Neural-network predictions for possibly hypothetical materials (not calculations)

formula  theory  remark  n-SBH [eV]
VS2 contact to 1L PdS2  ML-r2SCAN+rVV10 with HSE06 band edges  this method failed a lab check  1.44
TaN (110) contact to 1L BiOCl  ML-r2SCAN+rVV10 with HSE06 band edges  this method failed a lab check  -0.07